Properties predicted by machine learning for real and hypothetical materials:

We ran ML-r2SCAN shifted to the HSE06 gap on AgCrO3F in P21/m and found that its long-wavelength Δn is 0.39. We ran ML-r2SCAN+U shifted to the HSE06 gap on Mg14TiVO16 in #47 and found that its long-wavelength Δn is 0.0250.